## Dy5Hg2Bi (#140)
ML-r2SCAN results
remark: 4f levels left out
predicted bandgap energy: 0.00 eV